Surrogate-model predictions

The Ni_Ca-V_Ca pair with charge 0 in CaF2 (fluorite-type) was studied in ML-predicted HSE06, where its migration barrier equals 2.32 eV.
A complex of S replacing a Ge atom and a F_i interstitial in zinc-blende SiGe (an ordered alloy) was studied in ML-estimated HSE06, where its Fermi-level-dependent binding energy at the conduction band's bottom equals 0.65 eV.